A fitted model's guesses for materials that may not exist (not first-principles results)

Crystal; Symmetry; Functional; Result
CaGe2MgNi; I-4m2; ML-r2SCAN meta-GGA; interband imaginary permittivity ε″ at 2 eV 13.3
CrO4Ta; I41md; ML-r2SCAN+U and HSE06; maximum shear piezoelectric coefficient d 3.5 pC/N
GeNb5Pt2Sc3Ti10; Cmmm; ML-r2SCAN meta-GGA; spectral width of the hyperbolic regime 0.000 eV
Cl8Ge2PbSr; P-1; ML-r2SCAN+rVV10; cohesive energy E_c including the spin-orbit interaction 3.32 eV/atom
As2GaLiRb2; Ibam; ML-r2SCAN+rVV10; CB1–CB2 separation 0.21 eV
AgBa2FeO4; P4/mmm; ML-r2SCAN shifted to the HSE06 gap; constringence 13.8
BiGe3S2Sc6; Imm2; ML-r2SCAN meta-GGA; predicted energy gap including spin-orbit interaction 0.00 eV
AlInS3TeZn; P1; ML-r2SCAN meta-GGA; optical anisotropy Δn 0.076
La21N31Ti2Zr8; Cmcm; ML-r2SCAN meta-GGA; Young's modulus E 212 GPa
Y2TcRh5B2; I4/mmm; ML-r2SCAN meta-GGA; K/μ 2.30
BaIn2Si2; P-3m1; ML-r2SCAN meta-GGA; electronic DOS g(E_F) 0.126 per eV per atom
Ag2Ca4Pd3; P3m1; ML-r2SCAN meta-GGA; minimum plasma energy ħω_p 3.59 eV
CuGaZn2; C2/m; ML-r2SCAN meta-GGA; ρλ figure of merit along the worst transport axis 13.5 ×10⁻¹⁶ Ω m²
LuCoO3; Pnma; ML-r2SCAN+U; amorphous limit of the lattice thermal conductivity 1.62 W/(m K)
Cr2PdN; R3m; ML-r2SCAN meta-GGA; Poisson's ratio ν 0.266
CsKO8Os2; C2/m; ML-r2SCAN+rVV10; hole density-of-states effective mass 13.2 m0